Estimates for ideal, clean interfaces

zircon-type GdVO4(110)/monoclinic Bi2O3(010) stack | ML-r2SCAN+rVV10 | ideal work of separation: 0.63 J/m2
cubic Ir(100)/rhombohedral CuRhO2(10-14) stack | ML-r2SCAN+rVV10 (remark: this method failed a lab check: work of separation) | ideal work of separation: 2.97 J/m2
Pnma NiSi(111) on Imm2 Cu2SnTe3(121) | ML-r2SCAN+rVV10 | ideal work of separation: 1.68 J/m2
cubic Ir3Ge7(110)/hexagonal MgB2(10-11) stack | ML-r2SCAN+rVV10 | ideal work of separation: 2.14 J/m2
β′-TaRu(111)/cubic GaP(111)A stack | ML-r2SCAN+rVV10 (remark: this method failed a lab check: work of separation) | ideal work of separation: 3.09 J/m2
P63/mmc Zr2InN(0001) on Pnma CaSnO3(010) | ML-r2SCAN+rVV10 (remark: this method failed a lab check: work of separation) | ideal work of separation: 4.7 J/m2
cubic BaNbO3(100)/cubic BAs(100) stack | ML-r2SCAN+rVV10 (remark: this method failed a lab check: work of separation) | ideal work of separation: 2.01 J/m2
hexagonal Ru(10-10)/TaN(11-20) (P-62m) stack | ML-r2SCAN+rVV10 | ideal work of separation: 3.38 J/m2
Rh(111) on top of Ni2Si(210) | ML-r2SCAN+rVV10 (remark: this method has passed no lab check, and failed one on pairs that react) | ideal work of separation: 4.42 J/m2
P63/mmc Cr2AlC(0001) on I41/amd TiO2(101) | ML-r2SCAN+rVV10 (remark: this method failed a lab check: work of separation) | ideal work of separation: 2.28 J/m2
orthorhombic Ta5B6(010)/cubic C(111) stack | ML-r2SCAN+rVV10 (remark: this method failed a lab check: work of separation) | ideal work of separation: 5.92 J/m2
monoclinic NbSe3(001)/rhombohedral CdCN2(01-12) stack | ML-r2SCAN+rVV10 (remark: this method failed a lab check: work of separation) | ideal work of separation: 0.56 J/m2
Zn(0001) on top of BaF2(111) | ML-r2SCAN+rVV10 (remark: this method failed a lab check: a work of adhesion's change between two substrates) | ideal work of separation: 0.36 J/m2
cubic LaNi2(111)/tetragonal ZrO2(001) stack | ML-r2SCAN+rVV10 (remark: this method failed a lab check: work of separation) | ideal work of separation: 1.61 J/m2
Fddd TiGe2(111) on R-3 Pd20Te7(01-12) | ML-r2SCAN+rVV10 | ideal work of separation: 2.21 J/m2
Pm-3m FeNi3(111) on P-3m1 SrMg2Sb2(10-11) | ML-r2SCAN+rVV10 (remark: this method failed a lab check: work of separation) | ideal work of separation: 1.67 J/m2
CuZn(110) on top of MoC(10−10) | ML-r2SCAN+rVV10 (remark: this method has passed no lab check, and failed one on pairs that react) | ideal work of separation: 3.24 J/m2
cubic CaO(100)/cubic MgTe2(110) stack | ML-r2SCAN+rVV10 | ideal work of separation: 0.43 J/m2
P-31c Ti3O(10-11) on Pm-3m HoTl(100) | ML-r2SCAN+rVV10 | ideal work of separation: 3.28 J/m2
tetragonal MoO2(001)/wolframite InNbO4(11-1) stack | ML-r2SCAN+rVV10 (remark: this method failed a lab check: work of separation) | ideal work of separation: 1.68 J/m2
γ′-Cu3Al(001)/scheelite CaWO4(101) stack | ML-r2SCAN+rVV10 (remark: this method failed a lab check: work of separation) | ideal work of separation: 0.67 J/m2
Pm-3m VTc(110) on Pm-3m VIr3(110) | ML-r2SCAN+rVV10 | ideal work of separation: 5.5 J/m2
Cmcm ZrGe2(021) on R-3m SrSn2As2(0001) | ML-r2SCAN+rVV10 | ideal work of separation: 0.77 J/m2
Pm-3m Ba3SnO(100) on C2/m HgCdO2(11-1) | ML-r2SCAN+rVV10 (remark: this method failed a lab check: work of separation) | ideal work of separation: 2.19 J/m2
Ce(001) on top of B2O3(01−11) | ML-r2SCAN+rVV10 (remark: this method failed a lab check: a work of adhesion's change between two substrates) | ideal work of separation: 0.89 J/m2
P63/mmc Ta2GaC(0001) on C2/m Zn2V2O7(110) | ML-r2SCAN+rVV10 (remark: this method failed a lab check: work of separation) | ideal work of separation: 3.03 J/m2
Nb(110) on top of Ta2Si(101) | ML-r2SCAN+rVV10 (remark: this method has passed no lab check, and failed one on pairs that react) | ideal work of separation: 4.43 J/m2
Pd(001) on top of TiB(101) | ML-r2SCAN+rVV10 (remark: this method has passed no lab check, and failed one on pairs that react) | ideal work of separation: 4.51 J/m2
bcc Nb(110)/trigonal BaMg2As2(0001) stack | ML-r2SCAN+rVV10 (remark: this method failed a lab check: work of separation) | ideal work of separation: 1.63 J/m2
K(110) on CaF2(110) (fluorite structure) | ML-r2SCAN+rVV10 (remark: this method failed a lab check: a work of adhesion's change between two substrates) | ideal work of separation: 0.39 J/m2
Pnma Pt2Ge3(100) on P4/mmm Sr2Nb5O9(001) | ML-r2SCAN+rVV10 | ideal work of separation: 1.46 J/m2
cubic V3Si(100)/fcc Cu(100) stack | ML-r2SCAN+rVV10 | ideal work of separation: 3.52 J/m2